Estimated by a model fitted to DFT

tetragonal Rb2CaH4(001) grown on trigonal MgCl2(0001) by estimated r2SCAN+rVV10 => W_sep 0.14 J/m²
tetragonal Co2B(211) grown on cubic HoHg(100) by estimated r2SCAN+rVV10 => W_sep 3.71 J/m²
hexagonal V2GaC(0001) grown on orthorhombic BaTiO3(100) by estimated r2SCAN+rVV10 (remark: this method failed a lab check: work of separation) => W_sep 3.09 J/m²
trigonal PbSb2O6(11-20) grown on cubic LaAlO3(110) by estimated r2SCAN+rVV10 => W_sep 2.4 J/m²